Estimated by a model fitted to DFT

Substitutional B on the Ga site paired with Te at a site normally held by Sb at nearest-neighbour distance in zinc-blende GaSb (space group F-43m) was studied in estimated HSE06, where its pair binding energy for a Fermi level at the conduction band's bottom equals -0.14 eV. Within ML-predicted HSE06, a complex of Sn at a site normally held by Si and Be on the Si sublattice at nearest-neighbour separation in α-quartz SiO2 is found to have a pair binding energy (Be_Si(0) + Sn_Si(0) → Be_Si–Sn_Si(0)) of 0.82 eV. Mo_Si with a neighbouring V_Si in CoSi2 (space group Fm-3m) (fluorite-type) was studied in surrogate r2SCAN, where its hopping barrier for long-range diffusion equals 2.17 eV. The Hf-on-Ga substitution with the F-on-N substitution as its nearest neighbour in wurtzite GaN (space group P63mc) was studied in ML-HSE06, where its energy gain upon F_N(0) + Hf_Ga(+1) → F_N–Hf_Ga(+1) equals 0.52 eV. Interstitially diffusing Be in the +2 charge state in zinc-blende ZnTe was studied in ML-predicted r2SCAN, where its migration barrier equals 0.51 eV. Within ML-predicted HSE06, a V_Ga vacancy beside a Mn_Ga substitution in zinc-blende GaP is found to have a defect-pair binding energy for Mn_Ga(-1) + v_Ga(0) → Mn_Ga–v_Ga(-1) of 0.46 eV. Within surrogate r2SCAN, Fe migration by the interstitial mechanism in HfZrO4 (space group Pc) (ordered ferroelectric, charge +1) is found to have a migration energy of 1.97 eV. Diffusing Se interstitials carrying total charge +2 in wurtzite AlN was studied in surrogate r2SCAN, where its migration barrier equals 1.67 eV. Within ML-predicted HSE06, the Al_Si-V_Hf complex in hafnon, HfSiO4 is found to have a neutral-state association energy of 1.17 eV. Interstitial I diffusion in BeO (space group P63mc) (wurtzite, charge +3) was studied in ML-r2SCAN, where its migration enthalpy equals 2.66 eV. A Ga atom occupying a Si site paired with K at a Si site in 4H-SiC (space group P63mc) was studied in surrogate HSE06 (remark: shallow levels aren't counted), where its energy of the 0/-1 transition above the valence band top equals 1.14 eV. Within ML-estimated HSE06, substitutional Al on the Zr sublattice next to a Fe_Zr substitution in monoclinic ZrO2 (space group P21/c) is found to have a complex binding energy for total charge -1 of 0.33 eV. Within estimated HSE06, the S_O-Ta_Zn complex in crystalline InGaZnO4, with Ga and Zn ordered in rows is found to have a pair binding energy (S_O(0) + Ta_Zn(+2) → S_O–Ta_Zn(+2)) of -0.02 eV. Within ML-HSE06, Li on Hf's site next to Sc on Hf's site in polar orthorhombic HfO2 (remark: shallow levels aren't counted) is found to have a ε(-2/-4) referenced to the valence band edge of 1.99 eV. Within estimated hybrid DFT (HSE06), a complex of a vanadium interstitial defect and a zirconium dopant on a gallium site in monoclinic Ga2O3 is found to have a binding energy of the complex ((Zr(Ga)-vanadium(i))³⁺ from Zr(Ga)⁺ + vanadium(i)²⁺, positive means attraction) of -0.8 eV. Au on Si's site next to interstitial Ni in c-Si was studied in estimated HSE06, where its binding energy (positive if they attract) (Au_Si(+1) + Ni_i(0) → Au_Si–Ni_i(+1)) equals 0.64 eV. A vacancy of N next to interstitial O in beta-Si3N4 (space group P63/m) was studied in estimated HSE06, where its equilibrium binding energy at mid-gap equals 4.08 eV. An Al_In substitution next to a fluorine atom at an interstitial site in zinc-blende InP was studied in surrogate HSE06, where its association energy for Al_In(0) + F_i(+1) → Al_In–F_i(+1) equals 0.34 eV. N on O's site next to interstitial Li in θ-Al2O3 was studied in ML-HSE06 (remark: shallow levels aren't counted), where its (+2/+1) level measured from the valence band maximum equals 0.72 eV. Within estimated HSE06, N on As's site next to interstitial C in zinc-blende GaAs is found to have a complex binding energy, N_As(0) + C_i(+1) → N_As–C_i(+1) of 1.24 eV. Within ML-HSE06, the 1NN complex of the Cu-on-In substitution with a single N atom replacing As in In0.5Ga0.5As, with In and Ga in alternate (001) planes (the real alloy is mostly random) is found to have a binding energy (positive if they attract) (between neutral defects) of -0.11 eV. Within surrogate HSE06, the interstitial Pt atom carrying total charge 0 in CaF2 (space group Fm-3m) (fluorite-type) is found to have a migration energy of 1.19 eV. Within ML-estimated HSE06, Ga on Si's site next to interstitial N in SiGe, ordered as zinc blende (the real alloy is random) is found to have a binding energy for all-neutral constituents of 0.73 eV. Within surrogate HSE06, a Hf_La substitution beside Ga on the O site in hexagonal La2O3 (remark: shallow levels aren't counted) is found to have a +1/0 charge-state transition energy above the VBM of 3.06 eV.